A fitted model's guesses (not simulated directly):

Q: What does ML-r²SCAN give for triclinic Ta<sub>12</sub>In<sub>2</sub>Cu<sub>10</sub>SiO<sub>39</sub> [#2]?
A: The amorphous limit of the lattice thermal conductivity is 1.09 W/(m K).

Q: What does ML-r²SCAN give for hexagonal Hf<sub>2</sub>Ni<sub>12</sub>P<sub>7</sub> [#174] (remark: probably metallic, and in good metals electrons carry most of the heat)?
A: The amorphous limit of the lattice thermal conductivity is 1.31 W/(m K).